Estimates, from a fitted model

# ML-estimated highest phonon frequency [cm⁻¹]; ML-estimated thermal conductivity k [W/(m K)]; ML-estimated incompressibility [gigapascals]
Pd3Cs4Cl10 349 0.78 12
RbAs0.1Sb0.9OF4 918 1.1 24
NaSrP 230 2.5 42
NaLaOs2O6 721 2.8 160
CoH3S5Cl5O15 2196 1.9 16
In2ZnY5Li3O13 685 2.8 120
CrMnSr2O6 749 2.7 150
KGaH2CO5 2913 1.7 42
SmSrO3 618 2.3 110
VLaCa2N4 833 4.0 100
ErClO4 986 2.3 53
Hf0.84Zr0.16SiO4 1025 10 240
Lu4CCd 399 6.5 77
Gd1.6Ga0.4O3 653 3.0 140
GaInTe3 [Cc] 229 1.0 29
YGaCoO4 711 4.6 160
Ho3HgC 346 2.0 90
BaF6 742 1.1 21
Ho3LiGe2Se8F2 389 0.9 53
Mo2Ba3H2O10 1837 2.0 48
Ga4SiO8 956 7.8 180
Ni2La2O5 655 3.3 140
FeZn3S5 375 3.2 62
TlCr0.8Sb0.2P2Se6 520 0.9 27
Nd3Zn3P3Pd2O5 533 5.5 110
Zn3P4Te9 325 1.3 29